crystal  space group  functional  result
AlInSb2Ru  R-3m  ML-r2SCAN  absorption of a small sphere in water (700 to 1350 nm) 4.8 μm²/μm³
Ir$_{2}$AgAl$_{3}$Mg$_{2}$Sr$_{4}$  Ibam, #72  ML-r2SCAN  reflectance (650 nm) 57 %